Machine-learning estimates.

With an ML model of the study of a defect (r2SCAN, against HSE06's band edges, with one trapped carrier's self-interaction removed), we obtain for P incorporated on the W sublattice in Sr7W4O19 (C2/m) (remark: further charges may be stable) a formation energy of the defect with the Fermi level at mid-gap, under growth conditions that favour it of 1.07 eV.
With ML-r2SCAN+rVV10 with HSE06 band edges, we obtain for F on Se's site in TlCr5Se8 (C2/m) (in the growth that favours it most) (remark: further charges may be stable) a defect formation enthalpy with the Fermi energy at midgap of 0.94 eV.
With ML-r2SCAN+rVV10 with HSE06 band edges, we obtain for Sm incorporated on the Cd sublattice in CdTe (F-43m) (in the growth that favours it most) (remark: further charges may be stable) a defect formation enthalpy with the Fermi energy at midgap of 0.99 eV.
Calculations on O incorporated on the P sublattice in Ba3Sn2P4 (P21/c) (in the growth that favours it most) with ML-r2SCAN+rVV10 with HSE06 band edges (remark: further charges may be stable) yield a defect formation enthalpy with the Fermi energy at midgap of 1.53 eV.